Estimates for ideal, clean interfaces

[surrogate r²SCAN+rVV10] film of cubic MgPd(100) on trigonal PtS₂(0001) (remark: this method failed a lab check: work of separation): work of separation per unit area = 1.53 J m-2
[surrogate r²SCAN+rVV10] Li(110)/CrB-structured YSi(010) (remark: this method has passed no lab check, and failed one on pairs that react): interface separation energy = 1.24 J m-2
[surrogate r²SCAN+rVV10] Li(110) on Ti-ended PbTiO3(100) (tetragonal perovskite structure) (remark: this method failed a lab check: a work of adhesion's change between two substrates): interface separation energy = 1.98 J m-2
[surrogate r²SCAN+rVV10] film of hexagonal Ti₅Si₃(101̄0) on cubic BaSnO₃(110) (remark: this method failed a lab check: work of separation): work of separation per unit area = 4.3 J m-2
[surrogate r²SCAN+rVV10] Rh(111)/rhombohedral trifluoride-structured AlF₃(112̄0) (remark: this method failed a lab check: a work of adhesion's change between two substrates): interface separation energy = 0.3 J m-2
[surrogate r²SCAN+rVV10] film of cubic FeNi₃(100) on monoclinic Ni₅Ge₃(110): work of separation per unit area = 3.61 J m-2
[surrogate r²SCAN+rVV10] film of tetragonal Zr₃Ge(100) on tetragonal BiOI(001) (remark: this method failed a lab check: work of separation): work of separation per unit area = 1.01 J m-2
[surrogate r²SCAN+rVV10] film of trigonal Ni₂In₃(101̄0) on CrB-type NiB(010): work of separation per unit area = 2.68 J m-2
[surrogate r²SCAN+rVV10] Y(0001)/Si₃N₄(101̄0) (β-silicon nitride type) (remark: this method failed its lab check): interface separation energy = 3.01 J m-2
[surrogate r²SCAN+rVV10] film of cubic ZrMo₂(100) on hexagonal SrCuAs(101̄0) (remark: this method failed a lab check: work of separation): work of separation per unit area = 2.37 J m-2
[surrogate r²SCAN+rVV10] Fm-3m Li2Se(110) on C2/m Ga2O3(100): work of separation per unit area = 0.67 J m-2
[surrogate r²SCAN+rVV10] film of cubic La(110) on cubic TiC(100): work of separation per unit area = 2.2 J m-2
[surrogate r²SCAN+rVV10] film of tetragonal Ta₅Ge₃(101) on tetragonal MoO₂(101): work of separation per unit area = 3.32 J m-2
[surrogate r²SCAN+rVV10] film of trigonal Ag₂F(101̄0) on tetragonal GeO₂(100) (remark: this method failed a lab check: work of separation): work of separation per unit area = 0.69 J m-2
[surrogate r²SCAN+rVV10] C2/m NbTe2(20-1) on Im-3m Nb(110): work of separation per unit area = 1.98 J m-2
[surrogate r²SCAN+rVV10] La(111)/molybdenum disilicide-structured WSi₂(110) (remark: this method has passed no lab check, and failed one on pairs that react): interface separation energy = 2.85 J m-2
[surrogate r²SCAN+rVV10] film of tetragonal ZnSiAs₂(100) on rhombohedral La₄Ti₃O₁₂(101̄4): work of separation per unit area = 1.22 J m-2
[surrogate r²SCAN+rVV10] R-3m PtTe(0001) on P63/mmc Ti(0001): work of separation per unit area = 2.48 J m-2
[surrogate r²SCAN+rVV10] film of tetragonal Co₂B(101) on orthorhombic BaPd(010): work of separation per unit area = 1.89 J m-2
[surrogate r²SCAN+rVV10] film of orthorhombic BaPbO₃(100) on orthorhombic GeAsSe(001): work of separation per unit area = 0.76 J m-2
[surrogate r²SCAN+rVV10] film of tetragonal Ga₂AsP(112) [zincblende (110)] on MoSi2-type OsAl₂(101): work of separation per unit area = 1.97 J m-2
[surrogate r²SCAN+rVV10] film of orthorhombic IrGe(001) on rock-salt LiF(100) (remark: this method failed a lab check: work of separation): work of separation per unit area = 0.38 J m-2
[surrogate r²SCAN+rVV10] P42/mnm ZnF2(100) on R-3m KLuS2(10-11): work of separation per unit area = 0.77 J m-2
[surrogate r²SCAN+rVV10] film of tetragonal CuAu(101) on B2 TiTc(111): work of separation per unit area = 3.58 J m-2